compound & theory & remark & ΦBn [eV] \\
\hline
ZrNi2Ga/AlGaN2(000-1) Schottky junction & ML-r2SCAN with HSE06 band edges & this method failed a lab check & 2.08 \\
NbNi3 on 6H-SiC(0001) & ML-r2SCAN with HSE06 band edges & this method failed a lab check & 1.28 \\
Rh2Sb/AlAs(001) Schottky junction & ML-r2SCAN with HSE06 band edges & this method failed a lab check & 0.95 \\
ReB2/ZnO(0001) Schottky junction & ML-r2SCAN with HSE06 band edges & this method failed a lab check & -0.99 \\
NbNi3 on ZnO(0001) & ML-r2SCAN with HSE06 band edges & this method failed a lab check & -0.59 \\
TaV2/InAlAs2(001) Schottky junction & ML-r2SCAN with HSE06 band edges & this method failed a lab check & 0.63 \\
Y2Au/N-terminated diamond(110) Schottky junction & ML-r2SCAN with HSE06 band edges & this method failed a lab check & 2.65 \\
Sc2Pt/GaN(10-10) Schottky junction & ML-r2SCAN with HSE06 band edges & this method failed a lab check & 0.81 \\
V2AlC on 4H-SiC(0001) & ML-r2SCAN with HSE06 band edges & this method failed a lab check & 0.50 \\
V3Sn/β-Ga2O3(100) Schottky junction & ML-r2SCAN with HSE06 band edges & this method failed a lab check & 0.39 \\
NbB2/GaAs(100) Schottky junction & ML-r2SCAN with HSE06 band edges & this method failed a lab check & 0.56 \\
Ti5Ge3/Ge(110) Schottky junction & ML-r2SCAN with HSE06 band edges & this method failed a lab check & 0.52 \\